- B6H14N8O4 (P21, monoclinic): ML-r2SCAN+rVV10 average electron effective mass 1.47 m0
- amorphous SiO2/HfO2 with an oxide layer of 50% Ra and 50% Sc: ML-r²SCAN (remark: a learned potential made the glass; this method failed a lab check; the HfO2 is largely crystalline) ΔVth -0.701 V
- CaCo2O4 (Pmmn, orthorhombic): ML-r²SCAN hole mass 4.6 m0
- CsO8OsRaY2 (Pnma, orthorhombic), Zr(Y): ML-DD-RSH-CAM (remark: further charges may be stable) (+1/0) defect level above the top of the valence band 1.97 eV
- HgSY2 (R3m, rhombohedral): ML-rev-vdW-DF2 E_form -1.30 eV atom⁻¹
- Y4SbI2Se (P2/m): ML-r2SCAN+rVV10 plasma energy ħω_p 3.28 eV
- Cu (001)/SrF2 (110): ML-r2SCAN+rVV10 (remark: this method failed a lab check) work of separation W_sep 0.49 J m-2
- BiGaHf2MnSe3Y4 (C2/c, monoclinic): ML-r²SCAN elastic shear modulus 47.3 GPa
- Sc8In21Fe3O48 (R-3), In on Sc's site: ML-DD-RSH-CAM (remark: further charges may be stable) (0/-1) defect level above the top of the valence band 4.52 eV
- Hf2Si (101)/InGaN2 (100) [wurtzite (11-20)] Schottky contact: ML-r2SCAN+rVV10 with HSE06 band edges (remark: this method failed a lab check) barrier height ΦBn -0.12 eV
- Hf9W4S (P63/mmc), S migration by the vacancy mechanism, path: the easiest: ML-r2SCAN on a learned potential's paths diffusion energy barrier 3.99 eV
- Ni with P in solid solution (900 K): ML-r²SCAN GB segregation free energy -1.00 eV
- H15NO12Ru2 (C2/m, monoclinic): ML-r2SCAN+rVV10 hole mass 17.5 m0
- Ga (010)/LaAlO3 (10−14): ML-r2SCAN+rVV10 with HSE06 band edges barrier height ΦBn 1.44 eV
- melt-quenched amorphous In10Sb33Te57 (at.%): ML-r2SCAN+rVV10 (remark: a learned potential made the glass) mass density 5.86 g/cc
- melt-quenched amorphous In2O3–Ga2O3–WO3 (51.7 mol% In2O3, 17.8 mol% Ga2O3, 30.5 mol% WO3): ML-r²SCAN (remark: a learned potential made the glass) εs 15.4
- melt-quenched amorphous Ba8Sb16Te60Se16 (at.%): ML-r2SCAN+rVV10 (remark: a learned potential made the glass) ΔE_form -0.16 eV atom⁻¹
- lanthanum metal (La) (P63/mmc, hexagonal), dilute Mo impurity: ML-r²SCAN enthalpy of dissolution of the solute from its elemental form 1.47 eV
- Cs2O6PuSr (P21/m, monoclinic), Sm(Pu): ML-r2SCAN with HSE06 band edges (remark: further charges may be stable; 4f levels left out) (+1/0) defect level above the top of the valence band 0.85 eV
- Ti (10-10)/AgInO2 (01-12): ML-r2SCAN+rVV10 (remark: this method failed a lab check) work of separation W_sep 4.92 J m-2
- Tl3SbO4 (P63), neutral O vacancy, O-rich: ML-r2SCAN+rVV10 energy of formation 2.48 eV
- MoSe2 (0001)/AlTi4N3 (0001): ML-r2SCAN+rVV10 (remark: this method failed a lab check) work of separation W_sep 1.98 J m-2
- Pbca ZnSb(001) on P42/mnm SnO2(110): ML-r2SCAN+rVV10 (remark: this method failed a lab check) work of separation W_sep 1.11 J m-2
- CaMnS4Si (C2/c, monoclinic), V(Si): ML-HSE06 (remark: further charges may be stable) (0/-1) defect level above the top of the valence band 1.38 eV